Surrogate-model predictions for known or invented materials (not simulated directly):

Formula  Theory  Remark  Static dielectric constant ε0
amorphous B52Al37Si11 oxynitride with 36% N  ML-DFT-r2SCAN  a learned potential made the glass  6.3
amorphous Hf43Ba37La20 oxide  ML-DFT-r2SCAN  a learned potential made the glass  17
non-crystalline Si-Ca-Y-O-N (cation ratio Si:Ca:Y = 57:40:3, N/(N+O) = 0.47)  ML-DFT-r2SCAN  a learned potential made the glass  11
non-crystalline As–Se–S (9 at.% As, 53 at.% Se and 38 at.% S)  ML-DFT-r2SCAN  a learned potential made the glass  6.9
amorphous Ge7S75Se18  ML-DFT-r2SCAN  a learned potential made the glass  5.2
non-crystalline Ge–Te–Se–S (35 at.% Ge, 9 at.% Te, 35 at.% Se and 21 at.% S)  ML-DFT-r2SCAN  a learned potential made the glass  10
amorphous Zn34In31Zr26Ga9 oxide  ML-DFT-r2SCAN  a learned potential made the glass  17
non-crystalline La₀.₄₈Zr₀.₂₉Al₀.₂₃Ox  ML-DFT-r2SCAN  a learned potential made the glass  21
amorphous Nb68Ti18Ta14 oxide  ML-DFT-r2SCAN  a learned potential made the glass  25
amorphous Y42Al29Sc19La10 oxide  ML-DFT-r2SCAN  a learned potential made the glass  17
non-crystalline Zn-In-O (cation ratio Zn:In = 87:13)  ML-DFT-r2SCAN  a learned potential made the glass  13
non-crystalline indium boron bismuth oxide (B/(In+B+Bi) = 0.18, Bi/(In+B+Bi) = 0.11)  ML-DFT-r2SCAN  a learned potential made the glass  16
non-crystalline B–C–N (30 at.% B, 43 at.% C and 27 at.% N, 3.587 g/cc)  ML-DFT-r2SCAN  a learned potential made the glass  10
non-crystalline Si₀.₃₇B₀.₂₇Ca₀.₂₂Y₀.₁₄Ox  ML-DFT-r2SCAN  a learned potential made the glass  8
non-crystalline Si-Y-O-N (cation ratio Si:Y = 93:7, N/(N+O) = 0.59)  ML-DFT-r2SCAN  a learned potential made the glass  8
amorphous Sn9Se91  ML-DFT-r2SCAN  a learned potential made the glass  9